Pb2Cl3F (C2/m); ML-DFT (r2SCAN); electron polaron coupling constant α: 4.3
CdCa2P2 (cadmium calcium phosphide) (P-3m1); ML-r2SCAN+rVV10 and r2SCAN; electron polaron coupling constant α: 0.92
Sc2BP3O12 (P6_3/m); ML-DFT (r2SCAN); electron polaron coupling constant α: 7.3
Sr2InAlO5 (Cmc21); ML-DFT (r2SCAN); electron polaron coupling constant α: 1.94
GaRhO3 (Pna21); ML-DFT (r2SCAN); electron polaron coupling constant α: 1.40
K2CuP4O12 (P4/ncc); ML-r2SCAN+U; electron polaron coupling constant α: 14.1
gallium trichloride (C2/m); ML-r2SCAN+rVV10 and r2SCAN; electron polaron coupling constant α: 2.46
K3PdH5 (potassium palladium hydride) (P4/mbm); ML-DFT (r2SCAN); electron polaron coupling constant α: 5.6
CdAl2Te3Se (P1); ML-r2SCAN+rVV10 and r2SCAN; electron polaron coupling constant α: 0.44
SrSnGeO5 (C2/c); ML-DFT (r2SCAN); electron polaron coupling constant α: 1.98
CaTb2MgO5 (calcium terbium magnesium oxide) (Pnma); ML-DFT (r2SCAN); electron polaron coupling constant α: 2.93
ScTa3N6 (scandium tantalum nitride) (F-43m); ML-DFT (r2SCAN); electron polaron coupling constant α: 0.85
Ba3Ti2SnO9 (P63/mcm); ML-DFT (r2SCAN); electron polaron coupling constant α: 3.9
Mg4ZnS5 (magnesium zinc sulfide) (R3m); ML-r2SCAN+rVV10 and r2SCAN; electron polaron coupling constant α: 0.83
BaAg2SiSe4 (I222); ML-DFT (r2SCAN); electron polaron coupling constant α: 1.00
calcium magnesium oxide (Pna2_1); ML-DFT (r2SCAN); electron polaron coupling constant α: 1.84